Machine-learning estimates, not calculations

rock-salt TbN(100)/trigonal CaMg2N2(10-11) was studied in ML-predicted r²SCAN+rVV10, where its work per unit area to separate the interface into two free surfaces equals 1.47 J/m^2.